These calculated values have been blurred a little, so none is exact

Crystal; Space group; System; Functional; Remark; Fermi-level-dependent binding energy at the host's own trapped hole's level [eV]
monoclinic HfO2; P21/c; carbon replacing an oxygen atom next to titanium replacing a hafnium atom; approximate HSE06; "C_O–Ti_Hf(+6) may not be converged; the host may rearrange around C_O(+6); C_O(+6) may not be converged"; 0.73